Rough figures, taken from calculations and perturbed at random.

Evaluating the segregation energy per defect for a Σ = 7 (123) CSL boundary in copper with both its loose-site atom and its tight-site atom missing with approximate DFT (r2SCAN) gives about -1.18 eV.
The approximate DFT (r2SCAN) segregation energy at the deepest site for Rh alloyed with Os (T = 550 K) is 0.01 eV.
The approximate DFT (r2SCAN) result for the energy relative to the main interface site (in place of As, in the third atomic layer of In0.5Ga0.5As) of In0.5Al0.5As on (001) In0.5Ga0.5As with S substitution for As at the interface (1.44×10¹⁴ per cm²) is about 0.06 eV.
Approximate hybrid DFT (HSE06) segregation energy (from the interior of Ge) for Te_Ge at the GaAs/Ge(110) heterointerface (1.46×10¹⁴ per cm²): -0.27 eV.
If you need the transition level above valence band (-1/-2) for a vacancy of B next to a vacancy of N in BN (F-43m), approximate PBE0 gives about 3.56 eV.
According to approximate hybrid DFT (HSE06), the transition level below conduction band (+1/0) for F on O's site next to Mg on Al's site in rhombohedral LaAlO3 (R-3c) equals about 5.60 eV.
Approximate hybrid DFT (HSE06) binding energy (positive if they attract) (Fermi level at the valence band's top) for an Al–Zn defect pair (Al_Ga–Zn_Ga) in InGaZnO4 (P2/m, an ordered alloy): about 0.06 eV.
If you need the segregation energy (from the interior of In0.25Ga0.75N) for In0.25Ga0.75N on (0001) GaN with S substitution for N at the interface (0.95×10¹⁴ per cm²), approximate DFT (r2SCAN) gives about -0.2 eV.
Turning to diffusion of interstitial S in monoclinic HfO2 (q = +2), the approximate DFT (r2SCAN) migration barrier (within the (1 0 0) plane) amounts to about 2.73 eV.
Estimated lowest energy found relative to the nearest pair (charge +3, 3.92 Å apart) for a Nb–vacancy defect pair (Nb_Hf–V_O) in monoclinic HfO2 (P2_1/c) (approximate DFT (r2SCAN)): about 0.01 eV.
Next is monolayer LaOCl stacked on monolayer SnS (remark: this method failed a lab check: barrier for holes), where approximate r2SCAN+rVV10 with HSE06 band edges puts the hole barrier from the lower sheet into the upper at about 3.04 eV.
At the approximate hybrid DFT (HSE06) level, the binding energy (positive if they attract) (between neutral defects) for Hf on In's site next to Zn on In's site in bixbyite In2O3 (Ia-3) is 3.02 eV.
